Fe₈Ru₆Si₄Bi₅ (space group Cmmm) by ML-r2SCAN -> estimated band gap 0.00 eV